Surrogate-model predictions

| Formula | Space group | System | Theory | Remark | (0/+) CTL above the VBM [eV] |
|---|---|---|---|---|---|
| alpha-Al2O3 | R-3c | K on Al's site next to Mo on Al's site | ML-HSE | shallow levels aren't counted | 2.32 |